Approximate values from a learned model for materials that may not exist (not simulated directly):

Q: What does ML-r2SCAN+D3 give for germanium-arsenic-tellurium-selenium glass (3 at.% Ge, 14 at.% As, 60 at.% Te and 23 at.% Se) (remark: a learned potential made the glass)?
A: The per-atom formation energy is 0.08 eV/atom.